crystal & symmetry & case & functional & remark & transition level above valence band (+1/0) [eV] \\
\hline
Sr2BiGaSe5 & Cmc2_1 & substitutional calcium impurity at the strontium site & ML-DD-RSH-CAM & further charges may be stable & 0.01 \\
C19H14O3 & P-1 & hydrogen self-interstitial & ML-DD-RSH-CAM & further charges may be stable & 2.32 \\
LiSbSe2 & Pnma & selenium self-interstitial & ML-DD-RSH-CAM & further charges may be stable & 0.56 \\
PtGeSe & Pca2_1 & substitutional bromine impurity at the selenium site & ML-DFT-HSE06 & further charges may be stable & 0.80 \\
Ge5Si11 & P1 & substitutional antimony impurity at the germanium site & ML-DFT-HSE06 & further charges may be stable & 1.05 \\
SrZn2O3 & Immm & substitutional vanadium impurity at the zinc site & ML-DFT-HSE06 & further charges may be stable & 2.72 \\
AgCuZnSnTe4 & I-4 & substitutional magnesium impurity at the copper site & ML-r2SCAN+rVV10 with HSE06 band edges & further charges may be stable & 0.42 \\
TlSb3O8 & Cmcm & thallium vacancy & ML-DFT-HSE06 & further charges may be stable & 0.55 \\
Ho2Zr3In8O21 & P-1 & substitutional fluorine impurity at the oxygen site & ML-DFT-HSE06 & further charges may be stable; 4f levels left out & 3.76 \\
PdGeS4 & C2/m & substitutional iodine impurity at the sulfur site & ML-DFT-HSE06 & further charges may be stable & 1.08 \\
Cd3ZnS4 & P-43m & substitutional tin impurity at the cadmium site & ML-DFT-HSE06 & further charges may be stable & 1.84 \\
C13H12S2 & P21212 & La on H's site & ML-r2SCAN+rVV10 with HSE06 band edges & further charges may be stable & 1.75 \\
InSbO4 & P2_1/c & substitutional manganese impurity at the antimony site & ML-DD-RSH-CAM & further charges may be stable & 0.39 \\
Au2O3 & Fdd2 & interstitial Zn & ML-r2SCAN with HSE06 band edges & further charges may be stable & 1.85 \\
NaPbB5O9 & P2_1/c & substitutional calcium impurity at the sodium site & ML-r2SCAN with HSE06 band edges & further charges may be stable & 4.73 \\
KNaTe & Pnma & substitutional fluorine impurity at the tellurium site & ML-DFT-HSE06 & further charges may be stable & 2.21 \\
InMgVO4 & Cmcm & magnesium-on-indium antisite defect & ML-DFT-HSE06 & further charges may be stable & 0.38 \\
Ag3AuSeS & I2_13 & hydrogen in an interstitial position & ML-r2SCAN with HSE06 band edges & further charges may be stable & 1.00 \\
Bi12GeO20 & P-1 & Bi vacancy & ML-r2SCAN with HSE06 band edges & further charges may be stable & 0.94 \\
AgGaS2 & Pna2_1 & substitutional tin impurity at the gallium site & ML-DFT-HSE06 & further charges may be stable & 1.90 \\
PdGeO4 & C2/m & substitutional nitrogen impurity at the germanium site & ML-r2SCAN+rVV10 with HSE06 band edges & further charges may be stable & 1.06 \\
Au2S3 & Fdd2 & interstitial Li & ML-DFT-HSE06 & further charges may be stable & 1.62 \\
Y2O3 & C2/m & oxygen vacancy & ML-DD-RSH-CAM & further charges may be stable & 5.19 \\
Nb2WMo2O14 & Cm & niobium self-interstitial & ML-DFT-HSE06 & further charges may be stable & 3.03 \\